# Estimates from a network trained on simulations for materials that may not exist (not first-principles results)

C₄H₁₄GaN (space group Pnma, #62), (201) slab; ML-DFT-r2SCAN; ionization potential (IP) 6.01 eV